Machine-learning estimates for materials that may not exist (not simulated directly)

We ran ML-DFT (r2SCAN) on Ca₁₃Fe₆Bi₉Sb₂Pt₉ (P3m1, No. 156) and found that its interband ε2 at 3 eV is 12.6.

We ran ML-r2SCAN+rVV10 shifted to the HSE06 gap on P₁₂H₁₂PdSe (C2, No. 5) and found that its optical absorption edge at 10 μm⁻¹ (direct transitions only) is 2.48 eV.

We ran ML-DFT (r2SCAN) on HoTa5Ni4B4 (P6/mmm) (remark: 4f moments left out) and found that its current spin polarisation P is 10 %.

When C₈H₁₉ClGaN (P1̄, No. 2) is calculated with ML-r2SCAN with spin–orbit coupling, the spin-splitting energy ΔE (CB) is 0.0 meV.